Surrogate-model predictions

At the ML-predicted r²SCAN+rVV10 level, a cubic LiI (111)/cubic Rb2PtCl6 (111) stack shows an interface separation energy of 0.43 J/m².

At the ML-predicted r²SCAN+rVV10 level, an orthorhombic P (010)/cubic SiC2N4 (110) stack shows an interface separation energy of 0.15 J/m².

At the ML-predicted r²SCAN+rVV10 level, Pm-3m BaZrO3(110) on I-42d ZnSnAs2(110) shows an interface separation energy of 1.12 J/m².

At the ML-predicted r²SCAN+rVV10 level, a hexagonal Mg (10-11)/orthorhombic PtSi (011) stack shows an interface separation energy of 2.12 J/m².

At the ML-predicted r²SCAN+rVV10 level, an orthorhombic V3B4 (110)/orthorhombic NiSb2 (010) stack shows an interface separation energy of 2.05 J/m².

According to ML-predicted r²SCAN+rVV10, I4/mcm Fe2B(001) on I23 Bi12GeO20(100) (remark: this method failed a lab check: work of separation) has an interface separation energy of 1.57 J/m².

According to ML-predicted r²SCAN+rVV10, a W (110) [Im-3m]/orthorhombic PdSi (111) stack has an interface separation energy of 4.66 J/m².

According to ML-predicted r²SCAN+rVV10, a tetragonal Ba2Nb5O9 (001)/tetragonal Ta2B (001) stack has an interface separation energy of 3.16 J/m².

According to ML-predicted r²SCAN+rVV10, P63/mmc PdTe(10-11) on P-3m1 CaMg2Bi2(0001) (remark: this method failed a lab check: work of separation) has an interface separation energy of 1.04 J/m².

According to ML-predicted r²SCAN+rVV10, Pm-3m Ba3SnO(100) on Pm-3m ZrRh3(110) has an interface separation energy of 2.76 J/m².

At the ML-predicted r²SCAN+rVV10 level, Fm-3m Yb(111) on Pnma TiSi(110) shows an interface separation energy of 2.12 J/m².

At the ML-predicted r²SCAN+rVV10 level, an orthorhombic ZrTe5 (021)/trigonal BaSb2O6 (10-11) stack (remark: this method failed a lab check: work of separation) shows an interface separation energy of 0.22 J/m².

According to ML-predicted r²SCAN+rVV10, a cubic Nb3Ge (100)/tetragonal RuO2 (110) stack has an interface separation energy of 4.34 J/m².

At the ML-predicted r²SCAN+rVV10 level, a tetragonal CoSn2 (100)/cubic Bi2Ru2O7 (111) stack shows an interface separation energy of 1.33 J/m².

At the ML-predicted r²SCAN+rVV10 level, a cubic NbRh3 (111)/tetragonal NbP (001) stack shows an interface separation energy of 4.77 J/m².

According to ML-predicted r²SCAN+rVV10, a rhombohedral NaRhO2 (0001)/hexagonal ZnO (0001)B stack has an interface separation energy of 2.07 J/m².

At the ML-predicted r²SCAN+rVV10 level, a rhombohedral Ni3S2 (10-11)/hexagonal VB2 (10-11) stack shows an interface separation energy of 2.05 J/m².

At the ML-predicted r²SCAN+rVV10 level, a trigonal AgScSe2 (10-10)/tetragonal TeO2 (110) stack shows an interface separation energy of 0.85 J/m².

According to ML-predicted r²SCAN+rVV10, a tetragonal InGaP2 (100) [zincblende (110)]/orthorhombic RuAl2 (001) stack has an interface separation energy of 1.76 J/m².

At the ML-predicted r²SCAN+rVV10 level, a hexagonal Ti3SiC2 (0001)/trigonal SrGeTeO6 (11-20) stack (remark: this method failed a lab check: work of separation) shows an interface separation energy of 5.43 J/m².

According to ML-predicted r²SCAN+rVV10, a cubic VH2 (111)/cubic BeTe (111)A stack (remark: this method failed a lab check: work of separation) has an interface separation energy of 0.85 J/m².

According to ML-predicted r²SCAN+rVV10, K(110) on Sn-ended CaSnO3(010) (orthorhombic perovskite structure) (remark: this method failed a lab check: a work of adhesion's change between two substrates) has a work of interfacial separation per unit area of 1.31 J/m².

At the ML-predicted r²SCAN+rVV10 level, a cubic Pd (100)/orthorhombic W2C (101) stack shows an interface separation energy of 4.57 J/m².

At the ML-predicted r²SCAN+rVV10 level, Fd-3m Ge(100) on Pbam PbZrO3(100) shows an interface separation energy of 0.69 J/m².

At the ML-predicted r²SCAN+rVV10 level, a cubic Pd (111)/cubic ZrRu (110) stack shows an interface separation energy of 4.61 J/m².

According to ML-predicted r²SCAN+rVV10, Fm-3m KCl(100) on P4/nmm LaCuOS(001) has an interface separation energy of 0.49 J/m².

At the ML-predicted r²SCAN+rVV10 level, a rhombohedral CuInO2 (01-12)/tetragonal InGaAs2 (100) [zincblende (110)] stack shows an interface separation energy of 1.2 J/m².

According to ML-predicted r²SCAN+rVV10, a W (111) [Im-3m]/cubic Na3OCl (100) stack (remark: this method failed a lab check: work of separation) has an interface separation energy of 2.47 J/m².

According to ML-predicted r²SCAN+rVV10, a cubic Ag (110)/tetragonal RuO2 (100) stack has an interface separation energy of 1.26 J/m².

At the ML-predicted r²SCAN+rVV10 level, Fm-3m Co2FeAl(111) on Pnma LaInO3(001) (remark: this method failed a lab check: work of separation) shows an interface separation energy of 2.21 J/m².

According to ML-predicted r²SCAN+rVV10, a cubic Mo (100)/hexagonal Hf5Al3N (10-10) stack has an interface separation energy of 4.4 J/m².

At the ML-predicted r²SCAN+rVV10 level, a hexagonal MoP (10-10)/tetragonal BaTiO3 (100) stack (remark: this method failed a lab check: work of separation) shows an interface separation energy of 1.15 J/m².